Properties predicted by machine learning for possibly hypothetical materials (not calculations)

[ML-HSE] PaRb3Se8 [I-42m, no. 121]: estimated band gap = 2.13 eV
[ML-r²SCAN] Ca2ScSn3 [Cm]: formation energy = -0.63 eV per atom